Estimates from a network trained on simulations for known or invented materials (not first-principles results)

We ran ML-r2SCAN with HSE06 band edges on AlGaAs2(001) covered by Cr3B4 (remark: this method failed a lab check) and found that its barrier height ΦBn is 0.9 eV.
When glassy zirconium-nickel-nitrogen (27 at.% Zr, 13 at.% Ni and 60 at.% N) is calculated with ML-DFT-r2SCAN (remark: a learned potential made the glass), the mass density is 5.6 g/cc.
We ran ML-DFT-r2SCAN on Hf3O12Sc4 (space group P-1) and found that its clamped-ion permittivity ε∞ computed with the r2SCAN functional is 4.5.
When Au3MnO6 (space group Cmmm) is calculated with ML-PBEsol+U (remark: without LO-TO splitting), the top zone-centre optical mode is 691 1/cm.